Estimated by a model fitted to DFT

monoclinic ZrO2 (P21/c), C on O's site next to Na on Zr's site / ML-predicted HSE06 / binding energy (positive if bound) for neutral defects: 8.28 eV
low quartz (SiO2), zinc-phosphorus pair (Zn_Si–P_Si) / ML-predicted HSE06 / binding energy (positive if bound) for P_Si^+ + Zn_Si^2- → (P_Si-Zn_Si)^-: 2.47 eV
wurtzite AlN (P6_3mc), carbon-sulfur pair (C_i–S_N) / ML-HSE06 (remark: shallow levels aren't counted) / donor level (+/0) above Ev: 2.86 eV
alpha-Al2O3 (R-3c), Ag on Al's site next to B on Al's site / ML-estimated HSE06 / binding energy (positive if bound) for Ag_Al^- + B_Al^0 → (Ag_Al-B_Al)^-: 0.76 eV
rutile SnO2 (P4_2/mnm), calcium-aluminum pair (Ca_Sn–Al_Sn) / surrogate HSE06 / binding energy (positive if bound) for neutral defects: 1.18 eV
alpha-quartz GeO2 (P3_121), copper-gallium pair (Cu_i–Ga_Ge) / ML-HSE06 (remark: shallow levels aren't counted) / donor level (+/0) above Ev: 2.08 eV
beta-Si3N4 (P63/m), Ag on Si's site next to a vacancy of Si / ML-HSE06 / binding energy (positive if bound) for Ag_Si^0 + V_Si^0 → (Ag_Si-V_Si)^0: 2.45 eV
InGaZnO4 (P2/m), Hf on In's site next to In on Zn's site, an ordered alloy / ML-estimated HSE06 / binding energy (positive if bound) for Hf_In^+ + In_Zn^+ → (Hf_In-In_Zn)^2+: -0.21 eV